Predictions of a model fitted to DFT (not simulated directly).

| Formula | Symmetry | Method | Result |
|---|---|---|---|
| interface of Si0.28125Ge0.59375Sn0.125 with In0.25Ga0.75As0.75P0.25, strained to InP (001) | - | ML-HSE06 + spin-orbit coupling | predicted E_g(In0.25Ga0.75As0.75P0.25) 0.81 eV |
| Cr2Ga2Si | P-3m1 | ML-r²SCAN | average interband contribution to Im(ε) in the 800–2500 nm range 24.8 |